Rough figures, taken from calculations and perturbed at random.

What does approximate HSE06 (VASP, unrelaxed, k points: 2) give for the segregation energy from the bulk of a-Ti0.50Si0.50/Si contact sample #8 with Si-site Se in the film (site #13, neighbors 6 × Ti, 1 × Si)? about -2.6 eV.
Going by approximate r2SCAN (VASP, relaxed), the segregation energy from the bulk for a-Ti0.50Ge0.50/Ge interface model 2 with As_Ge in plane 3 (site 1, 4 Ge in the first shell) should be about -0.42 eV.
Applied to the In_Si defect coordinated to 3 Ge and 1 Si at site 1 in plane 3 of Si0.5Ge0.5/a-Ti0.50(Si,Ge)0.50 junction sample 4, approximate HSE06 + spin-orbit coupling gives the segregation energy from the bulk as about -0.9 eV.
At the approximate r2SCAN (VASP, relaxed, k points: 4, spin orbit: False) level, the segregation energy from the bulk for Sn_Si at the a-Ti0.50Si0.50/Si contact (sample 7, plane 1, site 1, neighbours: 3 Ti, 3 Si) is about 0.02 eV.
